These calculated values have been blurred a little, so none is exact

We ran approximate HSE06 on a complex of C on the Si sublattice and the C-on-Si substitution at nearest-neighbour separation in diamond cubic Si in Fd-3m and found that its binding energy (positive if they attract) (between neutral defects) is -1.13 eV. We ran approximate HSE06 on the nearest-neighbour pair of C occupying one O site and Zr occupying one Hf site in monoclinic HfO2 in P21/c and found that its pair binding energy (C_O(+3) + Zr_Hf(0) → C_O–Zr_Hf(+3)) is 0.18 eV. We ran approximate HSE06 on a single Zr atom replacing Ga and S substituting for O on neighbouring sites in β-Ga2O3 in C2/m and found that its binding energy evaluated at mid-gap is -0.57 eV. We ran approximate HSE06 on N at a site normally held by O next to the Si-on-Ge substitution in quartz-type GeO2 and found that its pair binding energy for a Fermi level at mid-gap is -0.36 eV. When a complex of Si substituting for In and an extra, interstitial H atom in CuAu-type InGaAs2 (an ordered alloy) is calculated with approximate HSE06, the defect-pair binding energy for Si_In(+1) + H_i(+1) → Si_In–H_i(+2) is -0.13 eV. We ran approximate HSE06 on Zn on the Al site beside a Mg atom occupying an Al site in α-Al2O3 and found that its binding energy (positive if they attract) (Mg_Al(-1) + Zn_Al(-1) → Mg_Al–Zn_Al(-2)) is -0.44 eV. When S on P's site next to S on P's site in zinc-blende InP is calculated with approximate HSE06, the binding energy in the neutral charge state is -0.32 eV. When C on O's site next to Mg on Zr's site in monoclinic ZrO2 is calculated with approximate HSE06, the binding energy (attraction positive) for C_O(0) + Mg_Zr(-2) → C_O–Mg_Zr(-2) is 0.06 eV. We ran approximate HSE06 on a single Cd atom replacing Ga with O occupying one P site as its nearest neighbour in zinc-blende GaP in F-43m and found that its binding energy (positive if they attract) (Fermi level at the valence band's top) is 1.08 eV. We ran approximate HSE06 on a complex of Si substituting for Al and a vacant La site at nearest-neighbour separation in rhombohedral LaAlO3 (remark: the host may rearrange around Si_Al–v_La(+2); a lower state of Si_Al–v_La(+2) may be missing) and found that its binding energy (positive if they attract) (Fermi level at the valence band's top) is 0.26 eV. We ran approximate HSE06 on the Sc_Ga substitutional defect with Sn on the Ga sublattice as its nearest neighbour in wurtzite GaN and found that its binding energy (positive if they attract) (Fermi level at mid-gap) is 0.22 eV. We ran approximate HSE06 on an extra, interstitial hydrogen atom paired with a hydrogen atom at an interstitial site in h-BN in P63/mmc and found that its fixed-charge binding energy (q = 0) is 2.91 eV. We ran approximate HSE06 on the N_S substitutional defect and one Re atom in place of a host Mo atom side by side in molybdenite (MoS2) in P63/mmc (remark: the donor level of Re_Mo is probably too deep) and found that its binding energy (Fermi level at the valence band's top) is 0.18 eV. When the first-neighbour pair formed by one Si atom in place of a host La atom and the La monovacancy in hexagonal La2O3 in P-3m1 is calculated with approximate HSE06 (remark: the host may rearrange around Si_La–v_La(-4); Si_La–v_La(-4) may not be converged; Si_La–v_La can rearrange into a lower defect), the binding energy at E_F = the conduction band's bottom is 0.43 eV. We ran approximate HSE06 on a complex of silicon substituting for yttrium and silicon on the yttrium site in C-type Y2O3 and found that its equilibrium binding energy at mid-gap is 0.5 eV. When Hf occupying one Si site paired with a single P atom replacing Si at nearest-neighbour distance in α-quartz SiO2 is calculated with approximate HSE06 (remark: Hf_Si–P_Si(-1) has rearranged away from the named sites; the host may rearrange around Hf_Si–P_Si(-1)), the charge-conserving binding energy for Hf_Si(0) + P_Si(-1) → Hf_Si–P_Si(-1) is 1.57 eV.